A fitted model's guesses

We ran an ML model of the study of a defect (r2SCAN+rVV10, against HSE06's band edges) on the point defect Hᵢ in BiSe₄Tl₂Y (P2/m) (remark: further charges may be stable) and found that its defect formation enthalpy at mid-gap EF under the growth conditions most favourable to the defect is 1.58 eV.

When CuGa₃Ti₄(100) (P4/mmm) is calculated with ML-DFT-r2SCAN, the electron work function is 4.20 eV.

We ran ML-r2SCAN+rVV10 on the Be(0001)–baryte-type BaSO₄(001) interface (remark: this method failed a lab check) and found that its interfacial cleavage energy is 0.37 J/m2.

When one tungsten and one palladium atom with their lattice sites swapped in NPdW₃ (P4̄m2) (charge: 0) is calculated with ML-DFT-r2SCAN, the total energy change on exchanging the positions of two nearby atoms is 1.59 eV.

We ran ML-DFT-r2SCAN on Rh₂Se₄Zn (Fd3̄m) and found that its effective mass of a hole (m*h) is 2.08 mₑ.

We ran ML-DFT-r2SCAN on a TiH₂ contact on H-terminated diamond(100) and found that its areal energy density of the interface is 1.79 J/m2.

We ran ML-DFT-r2SCAN on V2GaCo4 (P4/mnc) and found that its predicted VBM–CBM gap is 0.00 eV.

When amorphous Si64Al28Fe8 oxide is calculated with ML-r2SCAN+rVV10 (remark: a learned potential made the glass), the Young's modulus E is 76 GPa.

When Bi2InTe4 (R-3m) is calculated with ML-optB86b-vdW, the E_form is -0.21 eV per atom.

We ran ML-DFT-r2SCAN on Ge₂LuO₈V (P2₁/c) (remark: without LO-TO splitting) and found that its highest Γ-point phonon frequency is 988 cm⁻¹.

When AlAuPdSc (F4̄3m) is calculated with ML-DFT-r2SCAN, the bulk modulus B is 138 GPa.

We ran ML-r2SCAN+rVV10 with HSE06 band edges on tetragonal PrOBr(001)/trigonal SrZn₂As₂(101̄1) (remark: 4f levels left out) and found that its valence band offset Ev(PrOBr) − Ev(SrZn₂As₂) is -4.12 eV.